Approximate values from a learned model for real and hypothetical materials.

Task: estimate the ML-r2SCAN result for the (104) facet of NbOBr3 (P-42_1m, tetragonal) (from the bulk band edges).
Answer: ionization potential 7.32 eV

Q: What does ML-HSE06 give for the (100) surface of K2NaSnF6 (C2/m) (from the bulk band edges)?
A: The ionization potential is 4.69 eV.